Estimates, from a fitted model

# ML-estimated atomic volume Ω [Å³]; ML-estimated formation enthalpy [eV/at.]; ML-estimated thermal conductivity [W/(m K)]; ML-estimated characteristic Debye temperature [K]
SrNaP3O9 13.1 -2.7 1.40 440
InGa6S4 22 -0.61 1.77 260
Ag6GeSeCl8 24 -0.68 0.220 150
Ce5Si4Pt2 (Pbam) 24 -1.0 1.56 240
NaCu2HSe2O7 12.6 -1.1 1.79 330
Rb2Fe2S2OF2 (I4/mmm) 20 -1.8 2.18 250
CdN 14.4 0.41 7.8 290
Br6HfRb2 34 -1.9 0.60 130